# Values estimated by a neural network for materials that may not exist (not calculations)

[ML-r2SCAN] CaF2 (Fm-3m), neutral Ca vacancy, Ca-rich: defect formation energy = 15.0 eV
[ML-r2SCAN+rVV10, quasi-harmonic to first order] trigonal In₉S₁₀ (P-3m1, trigonal): mean linear thermal expansion at 300 K by r2SCAN = 13 10⁻⁶/K